| Crystal | Symmetry | Functional | θD [K] |
|---|---|---|---|
| NaNiIO6 | P312 | ML-r2SCAN+U | 426 |
| lithium strontium iridium oxide LiSr3IrO6 | C2/c | ML-r2SCAN | 407 |
| cobalt nickel arsenide CoNiAs2 | P4/mmm | ML-r2SCAN | 348 |
| SrCa10LaAg12 intermetallic | P3 | ML-r2SCAN | 190 |